Estimates, from a fitted model

We take the ML-estimated elastic modulus of CeCu2Si0.1Ge1.9 to be 150 gigapascals.
% Mo<sub>7</sub>Nb<sub>3</sub>C<sub>7</sub>N<sub>3</sub> (Fm-3m, cubic): ML-estimated Young's modulus = 484 gigapascals
Table 1. Selected properties of Co2Si2O7. ML-estimated elastic modulus: 211 GPa
The ML-estimated Young modulus of Ce23Mg4Ni6.2Pt0.8 takes the value 44.1 GPa.